Na4Pu3AsS8 (R-3m), at 300 K by ML-r²SCAN+rVV10 -> isotopically pure lattice thermal conductivity 1.9 W/(m K)